{"compound": "Al2OTe2", "space_group": "P-3m1, No. 164", "method": "ML-HSE06 hybrid DFT", "V/N [Å^3/atom]": 25.0}